According to ML-r²SCAN+U, Nd$_8$Cr$_7$RuO$_{24}$ (space group P$\bar{1}$, triclinic) has a hole eff. mass of 6.6 m₀.